Approximate values from a learned model for known or invented materials.

(10-11)-oriented hexagonal intermetallic BiAu2 surface (space group P6/mmm, no. 191) | ML-RPBE | RPBE adsorption energy of H: 0.3 eV